cubic Ba8CaB6N12 (Pm-3m, no. 221) by ML-r2SCAN -> hole eff. mass 1.3 m_e
CdHgTeS (P-4m2) by ML-r²SCAN+rVV10 -> hole eff. mass 0.5 m_e